A fitted model's guesses for real and hypothetical materials (not simulated directly):

With ML-DFT-r2SCAN, we obtain for amorphous La/Ga-doped HfO2 (15 cation % La and 4 cation % Ga) (remark: a learned potential made the glass) a low-frequency dielectric constant of 19.8.
With ML-DFT-r2SCAN, we obtain for Zn5Ge5Sb2As5P3 (Cc) (remark: without LO-TO splitting) a highest Γ-point phonon frequency of 354 cm⁻¹.
Calculations on orthorhombic Mn5SnAs2 (Pmna) with ML-r²SCAN+rVV10 yield a ΔHf of -0.25 eV per atom.
Calculations on C migration by the vacancy mechanism in HfZrWC3 (P63mc) (path: the easiest) with ML-r²SCAN on a learned potential's paths yield a migration energy barrier of 3.54 eV.